These calculated values have been blurred a little, so none is exact

formula, space group, case, functional, remark, result
Al2O3, -, "Y on the Al site paired with a Al vacancy carrying total charge -3, θ-phase", approximate HSE06, -, migration barrier (along [0 1 0]) 2.68 eV
4H-SiC, P63mc, O_C substitutional defect next to C at a site normally held by Si, approximate HSE06, -, binding energy (positive if they attract) (Fermi level at the valence band's top) 1.43 eV
rutile TiO2, -, "Br_i, q = +1", approximate r2SCAN, -, migration barrier (in all three dimensions) 0.87 eV
polar orthorhombic HfO2, -, nearest-neighbor pair of Sr in place of one Hf atom and a N_O substitution, approximate HSE06, -, binding energy associated with N_O(+2) + Sr_Hf(-2) → N_O–Sr_Hf(0) 1.44 eV
wurtzite AlN, -, missing aluminum atom beside oxygen substituting for nitrogen, approximate HSE06, v_Al can rearrange into a lower defect, binding energy of the complex formed via O_N(+1) + v_Al(-2) → O_N–v_Al(-1) 2.66 eV
zinc-blende ZnS, -, -1 state of Zn-site Al with an adjacent Zn vacancy, approximate HSE06, -, migration energy (in all three dimensions) 0.98 eV
α-quartz SiO2, -, empty Si lattice site next to substitutional S on the O site, approximate HSE06, S_O–v_Si(-4) may not be converged, transition level for -2/-4 relative to the VBM 7.15 eV
zinc-blende GaP, -, nearest-neighbor pair of Mg in place of one Ga atom and substitutional Mg on the Ga sublattice, approximate HSE06, -, binding energy (attraction positive) for Mg_Ga(-1) + Mg_Ga(-1) + h⁺ → Mg_Ga–Mg_Ga(-1) 0.4 eV
silicon, -, Au_Si-N_Si complex, approximate HSE06, -, binding energy with pair and constituents neutral 1.77 eV
2H-MoS2, P63/mmc, nearest-neighbor pair of nitrogen on the sulfur site and a C_S substitution, approximate HSE06, C_S–N_S(-3) has its parts in two layers; at or just beyond a band edge in HSE06, "-1/-3 level, VBM-referenced 1.66 eV"
monoclinic ZrO2, P21/c, Ga on the Zr site paired with a Hf atom occupying a Zr site, approximate HSE06, the host may rearrange around Ga_Zr–Hf_Zr(+1); the host may rearrange around Ga_Zr–Hf_Zr(+2), ε(+2/+1) referenced to the valence band edge 0.1 eV
β-Si3N4, -, Ti on the Si sublattice and one Si atom in place of a host N atom on neighbouring sites, approximate HSE06, -, binding energy with pair and constituents neutral 1.55 eV
"hafnon, HfSiO4", -, one La atom in place of a host Hf atom adjacent to the H interstitial, approximate HSE06, -, +2/+1 thermodynamic level (from VBM) 0.11 eV
zinc-blende SiGe, -, "O interstitial beside substitutional B on the Si sublattice, an ordered alloy", approximate HSE06, B_Si(-1) can rearrange into a lower defect, binding energy (positive if they attract) (B_Si(-1) + O_i(0) → B_Si–O_i(-1)) 0.05 eV
GaN, P63mc, "interstitial Hf atoms with charge +4, wurtzite", approximate r2SCAN, "In r2SCAN a form with the displaced host atom further from the guest, or the host further rearranged, lies up to 0.2 eV below the lowest compact form", rate-limiting migration barrier (within the (0 0 1) plane) 1.65 eV
zinc-blende InP, -, Mg on In's site next to Zn on In's site, approximate HSE06, -, binding energy (positive if they attract) (Mg_In(-1) + Zn_In(-1) + 2 h⁺ → Mg_In–Zn_In(0)) -0.23 eV